Surrogate-model predictions for real and hypothetical materials

At the ML-r²SCAN+rVV10 level, TiO$_{2}$-Al$_{2}$O$_{3}$-Nb$_{2}$O$_{5}$ glass (molar ratio 87.6:6.2:6.2) (remark: a learned potential made the glass) shows a mean bond length of 1.931 Å.
According to ML-r²SCAN+rVV10, O$_{61}$Al$_{39}$ glass (2.299 g/cm3) (remark: a learned potential made the glass) has a mean bond length of 1.787 Å.
According to ML-r²SCAN+rVV10, Si$_{0.54}$Al$_{0.46}$O$_{1.02}$N$_{0.5}$ glass (remark: a learned potential made the glass) has a mean bond length of 1.751 Å.
At the ML-r²SCAN+rVV10 level, amorphous Ba71B29 oxide (remark: a learned potential made the glass) shows a mean bond length of 2.535 Å.
At the ML-r²SCAN+rVV10 level, HfO$_{2}$/TiO$_{2}$-doped ZrO$_{2}$ glass (13 mol% HfO$_{2}$ and 8 mol% TiO$_{2}$) (remark: a learned potential made the glass) shows a mean bond length of 2.117 Å.
According to ML-r²SCAN, glassy Cu$_{33}$Y$_{30}$Ni$_{25}$Al$_{12}$ (remark: a learned potential made the glass) has a mean bond length of 2.880 Å.
According to ML-r²SCAN, N$_{47}$Ni$_{45}$Ti$_{8}$ glass (remark: a learned potential made the glass) has a mean bond length of 2.272 Å.
According to ML-r²SCAN, glassy Co$_{79}$Zr$_{21}$ (remark: a learned potential made the glass) has a mean bond length of 2.657 Å.
According to ML-r²SCAN+rVV10, Ta$_{2}$O$_{5}$-ZnO-TiO$_{2}$ glass (molar ratio 25:38.7:36.2) (remark: a learned potential made the glass) has a mean bond length of 1.965 Å.
According to ML-r²SCAN+rVV10, amorphous Zr60Hf30Te10 oxide (remark: a learned potential made the glass) has a mean bond length of 2.117 Å.
At the ML-r²SCAN level, glassy Fe$_{67}$Co$_{27}$Cu$_{6}$ (remark: a learned potential made the glass) shows a mean bond length of 2.565 Å.
At the ML-r²SCAN+rVV10 level, amorphous Si54Ge23P23 oxide (remark: a learned potential made the glass) shows a mean bond length of 1.637 Å.
At the ML-r²SCAN+rVV10 level, Ge$_{50}$Se$_{46}$As$_{4}$ glass (remark: a learned potential made the glass) shows a mean bond length of 2.476 Å.
According to ML-r²SCAN+rVV10, Si$_{0.19}$C$_{0.57}$H$_{0.24}$ glass (1.998 g/cm3) (remark: a learned potential made the glass) has a mean bond length of 1.719 Å.
At the ML-r²SCAN+rVV10 level, Te$_{44}$Ge$_{37}$As$_{15}$Sb$_{4}$ glass (remark: a learned potential made the glass) shows a mean bond length of 2.647 Å.
At the ML-r²SCAN+rVV10 level, amorphous Si43Ga33In24 oxide (remark: a learned potential made the glass) shows a mean bond length of 1.865 Å.